β-In0.5Al0.5GaO3/β-In0.25Al0.75GaO3 heterostructure, (010) orientation, at the in-plane lattice constant of β-AlGaO3 | an ML model of a dielectric-dependent hybrid + SOC (remark: this method failed a lab check) | hole barrier from the first layer into the second 0.23 eV
Sr2GaNbO6 (Fm-3m) | ML-r2SCAN | mean electron mass 2.15 electron masses
Pb in Ir at 850 K | ML-r2SCAN | free energy of segregation to grain boundaries -1.28 eV
CoCrO4H2 (R-3m, rhombohedral) | ML-r2SCAN+U | bulk modulus 134 GPa
YV3O9 (C2/c, monoclinic) | ML-r2SCAN (remark: without LO-TO splitting) | top optical phonon 1024 cm⁻¹
Ag8Sb (I4/mmm) | ML-HSE06 | predicted band gap 0.00 eV
HgCdTe2 (R3m), (11-20) surface, from the bulk band edges | ML-r2SCAN+rVV10 | ionization potential 5.22 eV
Sc6ZnIn3 (P2_1/m, monoclinic) | ML-r2SCAN | bulk modulus 71 GPa
Ni(111) in contact with VSi2(0001) | ML-r2SCAN+rVV10 (remark: this method failed a lab check) | work of separation 4.62 J/m²
Ni8H7 (Fm-3m), (111) surface | ML-r2SCAN | surface energy 1.25 J/m²
AlPO4 (P-1), (010) surface, from the bulk band edges | ML-r2SCAN | ionization potential 8.40 eV
CoCrWGe metallic glass (atomic ratio Co:Cr:W:Ge = 64:11:8:17) | ML-r2SCAN (remark: a learned potential made the glass; the modulus is about 15% above a fully relaxed glass's) | Young's modulus 148 GPa
K2Mn3(HPO3)4 (R-3m, rhombohedral) | ML-r2SCAN+U | predicted band gap 4.55 eV
a-SbPS (atomic ratio Sb:P:S = 53:40:7) | ML-r2SCAN+rVV10 (remark: a learned potential made the glass) | Young's modulus 33.7 GPa
a-Y–Si–O–N (20.7 at.% Y, 16.9 at.% Si, 57.4 at.% O and 5 at.% N) | an ML model of a learned potential | density 4.10 g/cm³
K2Na2ZrSnN4(1-10) surface (P-1, triclinic), from the bulk band edges | ML-r2SCAN | ionization potential 2.64 eV